Machine-learning estimates, not calculations

| compound | symmetry | system | theory | binding energy of the complex (energy released on pairing) for Y$_\text{Hf}^{-}$ + Be$_\text{i}^{2+}$ -> (Y$_\text{Hf}$–Be$_\text{i}$)$^{+}$ [eV] |
|---|---|---|---|---|
| monoclinic HfO$_2$ | #14 | yttrium–beryllium defect pair (Y$_\text{Hf}$–Be$_\text{i}$) | ML-HSE | 0.66 |